Surrogate-model predictions for real and hypothetical materials (not simulated directly):

ML-r²SCAN run on CaCo2SiC (space group Cmcm) finished: interband ε2 at 1 eV = 21.5
ML-r²SCAN run on Y₃Te₂Al₂ (space group C2/m) finished: interband ε2 at 1 eV = 18.3
ML-r²SCAN run on Ag₃In₂Si (space group Cmcm) finished: interband ε2 at 1 eV = 46.7
ML-r²SCAN run on Y₅Au₄Zn (space group P4/mmm) finished: interband ε2 at 1 eV = 26.2